These calculated values have been blurred a little, so none is exact

F substituting for O immediately neighbouring one C atom in place of a host Si atom in α-quartz SiO2 in P3221 was studied in approximate HSE06, where its position of the 0/-1 level above the VBM equals 6.94 eV.